ML estimates (not calculations)

Q: What does ML-r²SCAN give for V4Mo (R-3m)?
A: The CIE L* is 80.1.

Q: What does ML-r²SCAN give for Mg5Cd3Ag18Ru2 (R-3m)?
A: The single-crystal elastic constant C12 is 72 GPa.

Task: estimate the ML-r²SCAN result for monoclinic NiAgGa<sub>3</sub> (C2/m, no. 12).
Answer: real part of the dielectric constant at a wavelength of 633 nm -6.9

Q: What does ML-r2SCAN+U give for trigonal Mg<sub>3</sub>Mn<sub>2</sub>HfO<sub>9</sub> (P-3m1, no. 164)?
A: The single-crystal elastic constant C44 is 108.6 GPa.

Task: estimate the ML-r²SCAN result for tetragonal La<sub>4</sub>CoPt (I422, no. 97).
Answer: v<sub>t</sub> 1.146 km/s

Task: estimate the ML-r2SCAN+U shifted to the HSE06 gap result for orthorhombic CsCo<sub>4</sub>(PO<sub>4</sub>)<sub>3</sub> (Pnnm, no. 58).
Answer: long-wavelength refractive-index anisotropy 0.0148

Q: What does ML-GW (G₀W₀@r2SCAN) give for CS (P63/mmc)?
A: The predicted min. direct gap is 4.51 eV.

Q: What does ML-r²SCAN give for rhombohedral ZrGa<sub>8</sub>Pd<sub>6</sub>Au<sub>11</sub> (R-3m, no. 166)?
A: The single-crystal elastic constant C44 is 26.3 GPa.

Task: estimate the ML-HSE result for substitutional niobium on the tin site in trigonal SnS<sub>2</sub> (P-3m1, no. 164) (remark: further charges may be stable).
Answer: donor level (1+/0) below E<sub>c</sub> 1.13 eV

Q: What does ML-r2SCAN+U give for orthorhombic CuAuCrO<sub>5</sub> (Cmmm, no. 65)?
A: The magnetic polarization J is 0.006 T.

Task: estimate the ML-r2SCAN with HSE06 band edges result for Hf3Ge2 on Ga2AsSb(110) (remark: this method failed a lab check).
Answer: Schottky barrier Φ<sub>p</sub> 0.32 eV

Q: What does ML-r²SCAN give for trigonal SrYPt<sub>2</sub>P<sub>2</sub> (P-3m1, no. 164)?
A: The reflectivity for light of wavelength 550 nm is 43.8 %.

Q: What does ML-r2SCAN+rVV10 give for amorphous Hf<sub>0.93</sub>Mg<sub>0.07</sub>O<sub>0.477</sub>N<sub>0.969</sub> (remark: a learned potential made the glass)?
A: The average nearest-neighbor bond length is 2.146 Å.

Q: What does ML-r2SCAN+rVV10 give for triclinic As<sub>12</sub>H<sub>2</sub>AgCl<sub>2</sub>N<sub>4</sub> (P-1, no. 2)?
A: The slope of E<sub>g</sub> versus pressure is -90 meV/GPa.

Task: estimate the ML-r²SCAN result for Sr5Ca5Mg2 (P1).
Answer: mean atomic volume 45.2 Å^3/atom

Q: What does ML-r2SCAN+U give for monoclinic CoAu<sub>2</sub>F<sub>8</sub> (P2<sub>1</sub>/c, no. 14)?
A: The single-crystal elastic constant C13 is 25 GPa.